# A fitted model's guesses

Task: estimate the ML-r2SCAN+rVV10 with HSE06 band edges result for the monoclinic magnesium tungstate (010)/orthorhombic neodymium gallate (001) heterojunction (remark: 4f levels left out).
Answer: valence-band edge of MgWO4 above that of NdGaO3 -0.70 eV

Q: What does ML-r2SCAN give for the (001) facet of orthorhombic CaPd2Ga5 (Immm, orthorhombic)?
A: The E_vac − E_F is 3.50 eV.

Q: What does ML-r2SCAN give for tetragonal Tl2MgO6 (P42/mnm, tetragonal)?
A: The average linear thermal expansion coefficient at 300 K is 8.4 10⁻⁶/K.

Q: What does ML-r2SCAN give for rhombohedral Ta3WC3 (R3m, rhombohedral)?
A: The E_form is -0.52 eV/atom.

Task: estimate the ML-r2SCAN result for Nb at infinite dilution in Au.
Answer: heat of solution with respect to the pure elemental solute 0.14 eV

Q: What does ML-HSE06 with spin-orbit coupling where it matters, averaged at 300 K, over all directions give for LaYSe3 (C2/m)?
A: The direction-averaged hole mass from HSE06 is 0.65 m_0.

Q: What does ML-r2SCAN+rVV10 give for a-W19.1Pb6.5Zn4Mg1.2O69.1 (remark: a learned potential made the glass)?
A: The gravimetric density is 6.46 g cm⁻³.

Task: estimate the ML-r2SCAN result for tetragonal LaNd2Mn2O7 (I4/mmm, tetragonal).
Answer: elastic shear modulus 77 GPa

Task: estimate the ML-r2SCAN result for Cd in hcp Co at 600 K.
Answer: grain boundary segregation free energy -0.59 eV

Q: What does ML-r2SCAN give for the (20-1) facet of monoclinic Ca6Pu15ZrIr9Rh2 (C2/m, monoclinic)?
A: The surface energy per unit area is 0.94 J/m2.

Task: estimate the ML-RPBE result for the (110) surface of Ta2NbRu (Fm-3m).
Answer: RPBE ΔE_ads(*N) -2.07 eV

Task: estimate the ML-r2SCAN result for amorphous nickel-cobalt-tantalum-lutetium alloy (41 at.% Ni, 24 at.% Co, 20 at.% Ta and 15 at.% Lu) (remark: a learned potential made the glass).
Answer: gravimetric density 11.88 g cm⁻³

Q: What does ML-r2SCAN give for the (100) facet of triclinic Al2SnO5 (P-1, triclinic)?
A: The surface energy per unit area is 1.42 J/m2.

Q: What does ML-r2SCAN give for Ta5W2 (R-3m)?
A: The estimated band-gap energy is 0.00 eV.

Task: estimate the ML-optB86b-vdW result for orthorhombic Y2TeSe2 (Immm, orthorhombic).
Answer: E_form -1.81 eV/atom

Q: What does ML-r2SCAN+rVV10 with HSE06 band edges give for I41/amd Mo2N(101) on Pnma InSbS3(001) (remark: this method failed a lab check)?
A: The φ_Bn is 0.54 eV.